# Estimates from a network trained on simulations (not first-principles results)

ML-r2SCAN with HSE06 band edges run on ZrZn2 on 6H-SiC(000-1) (remark: this method failed a lab check) finished: n-SBH = 1.36 eV
ML-r2SCAN with HSE06 band edges run on AlN(000-1) contacted by Pt7Cu (remark: this method failed a lab check) finished: n-SBH = 3.42 eV
ML-r2SCAN with HSE06 band edges run on N-terminated diamond(001) contacted by YCu2 (remark: this method failed a lab check) finished: n-SBH = 3.51 eV
ML-r2SCAN with HSE06 band edges run on 4H-SiC(0001) contacted by V2C (remark: this method failed a lab check) finished: n-SBH = 1.27 eV